Surrogate-model predictions for materials that may not exist.

We ran ML-DFT-r2SCAN on La3Ti on amorphous ZrO2 with 7 O/nm² between them (remark: a learned potential made the glass) and found that its rigid work of separation is 3.88 J/m^2.
When Be3Ti on amorphous HfO2 with 2 O/nm² between them is calculated with ML-DFT-r2SCAN (remark: a learned potential made the glass), the rigid work of separation is 3.63 J/m^2.
When a-ZrO2 with a W3Pt overlayer is calculated with ML-DFT-r2SCAN (remark: a learned potential made the glass), the rigid work of separation is 2.99 J/m^2.
We ran ML-DFT-r2SCAN on a-ZrO2 with a NbRe overlayer (remark: a learned potential made the glass) and found that its rigid work of separation is 3.31 J/m^2.
When MnSi3 on amorphous Al2O3 is calculated with ML-DFT-r2SCAN (remark: a learned potential made the glass), the rigid work of separation is 1.28 J/m^2.
We ran ML-DFT-r2SCAN on a-ZrO2 with a SrRu overlayer (remark: a learned potential made the glass) and found that its rigid work of separation is 2.53 J/m^2.
We ran ML-DFT-r2SCAN on a-SiO2 with a Pt3V overlayer (remark: a learned potential made the glass) and found that its rigid work of separation is 0.61 J/m^2.
When a-HfO2 with an AlOs overlayer is calculated with ML-DFT-r2SCAN (remark: a learned potential made the glass), the rigid work of separation is 2.61 J/m^2.